| Formula | Space group | Theory | Refractive index at long wavelengths |
|---|---|---|---|
| MgBi4O7 | Cmcm | ML-r²SCAN shifted to the HSE06 gap | 2.34 |